Machine-learning estimates, not calculations

| Formula | Theory | Work of separation [J/m²] |
|---|---|---|
| PaAs(100) with a La2BiO2(101) overlayer | estimated r2SCAN+rVV10 | 1.25 |